Machine-learning estimates (not first-principles results).

Compound, Symmetry, System, Theory, Result
EuTiO3F, C2/m, at 300 K, ML-r2SCAN, isotopically pure lattice thermal conductivity 3.9 W/m-K
TlBiO3, R-3, temperature: 300, ML-r2SCAN, direction-averaged phonon thermal conductivity of the isotopically pure crystal at 300 K from the Boltzmann transport equation with r2SCAN 2.31 W/m-K
CdSbO3, R3, temperature: 300, ML-r2SCAN, direction-averaged phonon thermal conductivity of the isotopically pure crystal at 300 K from the Boltzmann transport equation with r2SCAN 2.33 W/m-K
Y2Al2SnS8, Cmc21, at 300 K, ML-r2SCAN, isotopically pure lattice thermal conductivity 2.25 W/m-K
monoclinic Ga5As4P, "Cm, monoclinic", -, ML-r2SCAN, direction-averaged phonon thermal conductivity of the isotopically pure crystal at 300 K from the Boltzmann transport equation with r2SCAN 33 W/m-K
monoclinic Al2In4H8C14S11, "P21/m, monoclinic", temp. 300 K, ML-r2SCAN+rVV10, isotopically pure lattice thermal conductivity 2.52 W/m-K
orthorhombic MgSrCaAsP, "Cmc21, orthorhombic", temp. 300 K, ML-r2SCAN+rVV10, isotopically pure lattice thermal conductivity 3.23 W/m-K
triclinic CdFe3C4O12, "P1, triclinic", temp. 300 K, ML-r2SCAN+U, isotopically pure lattice thermal conductivity 3.01 W/m-K
K2HfCu2Bi2S7, C2/m, -, ML-r2SCAN, direction-averaged phonon thermal conductivity of the isotopically pure crystal at 300 K from the Boltzmann transport equation with r2SCAN 1.12 W/m-K
cubic Zn3MgSe4, "P-43m, cubic", temperature: 300, ML-r2SCAN, direction-averaged phonon thermal conductivity of the isotopically pure crystal at 300 K from the Boltzmann transport equation with r2SCAN 14.0 W/m-K
Ra5Ru2O9Cl2, P63/mmc, at 300 K, ML-r2SCAN, isotopically pure lattice thermal conductivity 1.12 W/m-K
AgHgTaSe3, Cm, -, ML-r2SCAN+rVV10, direction-averaged phonon thermal conductivity of the isotopically pure crystal at 300 K from the Boltzmann transport equation with r2SCAN 0.61 W/m-K